Estimated by a model fitted to DFT

baddeleyite-type hafnium oxide, nearest-neighbor In_Hf–O_i pair by surrogate HSE06 → E_bind (E_F = E_v + E_g/2, positive if bound) -0.25 eV
bixbyite In2O3 in Ia-3, N on O's site next to Sc on In's site by estimated HSE06 (remark: shallow levels aren't counted) → (4+/3+) defect level above the top of the valence band 0.83 eV
monoclinic zirconia in P21/c, nearest-neighbor W_Zr–Y_Zr pair by ML-estimated HSE06 (remark: shallow levels aren't counted) → (+/0) defect level below the bottom of the conduction band 2.05 eV
cuprite (cuprous oxide), nearest-neighbor Fe_Cu–Mg_Cu pair by estimated HSE06 (remark: shallow levels aren't counted) → (+/0) defect level below the bottom of the conduction band 0.65 eV